ML-r²SCAN predicts that TiNb9Al3Si3Mo9 (space group Pm) has an interband contribution to ε2 at 3 eV of 22.7. ML-r²SCAN predicts that Ca2MoPtZn (space group Imm2) has an interband contribution to ε2 at 3 eV of 10.6. ML-r²SCAN predicts that Sr6Ge12Ir9PdAu3 (space group P-42m) has an interband contribution to ε2 at 3 eV of 8.7. ML-r²SCAN predicts that Y2In3Te2Pd11 (space group P4/mmm) has an interband contribution to ε2 at 3 eV of 10.4. ML-r²SCAN predicts that Hf2AlGe4 (space group P-4m2) has an interband contribution to ε2 at 3 eV of 22.4. ML-r²SCAN gives BaPd3Ni4O12 (space group Im-3) an interband contribution to ε2 at 3 eV of 7.40. ML-r²SCAN predicts that HfTa3Ir4Sn4 (space group P-43m) has an interband contribution to ε2 at 3 eV of 19.1. ML-r²SCAN predicts that Y3FeCo (space group C2/m) has an interband contribution to ε2 at 3 eV of 12.6. ML-r²SCAN predicts that FeMg5 (space group Cmmm) has an interband contribution to ε2 at 3 eV of 10.1. ML-r²SCAN predicts that Cu2HfPt2 (space group P-3m1) has an interband contribution to ε2 at 3 eV of 13.7. ML-r²SCAN predicts that LaPdIn2 (space group Cmcm) has an interband contribution to ε2 at 3 eV of 11.6. ML-r²SCAN gives La4Y4Zn2Ir3Au (space group R-3m) an interband contribution to ε2 at 3 eV of 12.0.